Values estimated by a neural network for possibly hypothetical materials (not first-principles results):

ML-r²SCAN predicts that Pd5InBi in Imm2 has a plasmonic quality −ε1/ε2 at 633 nm of 0.51.